In(101)/layered boron nitride-structured BN(0001) stack by ML-r2SCAN+rVV10 (remark: this method failed a lab check) => work of separation 0.3 J/m²